None of the values below was calculated or measured; each is a machine-learned estimate of what the named method would yield. Some random noise has been added.

When the C interstitial directly beside Ni occupying one Ge site in SiGe, ordered as zinc blende (the real alloy is random) is treated with surrogate HSE06, the complex binding energy (sum of the two neutral formation energies minus that of the neutral pair) is about 2.23 eV.
Surrogate HSE06 predicts the trap binding energy (last interstitial only, all species neutral, positive if trapped) for interstitial O bound to the BiV complex in silicon to be 2.2 eV.
For the Nb-on-Ge substitution and an extra Nb atom between lattice sites side by side in SiGe, ordered as zinc blende (the real alloy is random) (remark: all defects neutral), we find the surrogate HSE06 binding energy to be 1.5 eV.
Surrogate HSE06 puts the total binding energy (energy released on assembling the neutral cluster from isolated neutral defects) for a complex of one vacancy and two C and one In on adjoining lattice sites in germanium at 1.39 eV.
Note that the surrogate HSE06 binding energy (cost of moving the two defects far apart, all species neutral) for the nearest-neighbour configuration of Mg occupying one Si site and one Cd atom in place of a host Si atom in Si is 1.4 eV.
Surrogate HSE06 predicts the interstitial trapping energy for an extra Hf atom between lattice sites attached to a vacant site bordered by four Ge in substitutional positions in Si (Fd-3m) (remark: all defects neutral) to be 3.0 eV.
Density functional theory with surrogate HSE06 puts the neutral complex binding energy for substitutional Al on the Si site directly beside the Cu_Ge substitutional defect in SiGe, ordered as zinc blende (the real alloy is random) at about 0.6 eV.
The surrogate HSE06 functional places the interstitial trapping energy (energy before capture minus energy after, neutral charge states throughout) for the complex formed when the Pd interstitial joins the vacancy-dopant cluster Ge2V in silicon at about 4.11 eV.
Entry for an extra Ru atom between lattice sites attached to the vacancy-dopant cluster Mg3V in Ge: surrogate HSE06 neutral-interstitial binding energy = 1.9 eV.
